Estimates for ideal, clean interfaces

## Fm-3m nickel (111) grown on I-42d copper indium diselenide (103)
surrogate r²SCAN+rVV10 results
remark: this method failed a lab check: work of separation
work of separation: 2.1 J/m²

## P6/mmm TiB2(10-12) on Pm-3m Ti3InN(110)
surrogate r²SCAN+rVV10 results
work of separation: 4.62 J/m²